Neural-network predictions for known or invented materials (not calculations):

Q: What does ML-r²SCAN+rVV10 give for amorphous Ge₇₂C₂₈ (mass density 2.184 g cm⁻³) (remark: a learned potential made the glass)?
A: The formation energy is 0.40 eV atom⁻¹.

Task: estimate the ML-r²SCAN+U+rVV10 result for PuKCs₂Cl₆ (P2₁/c, no. 14).
Answer: effective mass of a hole (m*_h) 46 m_e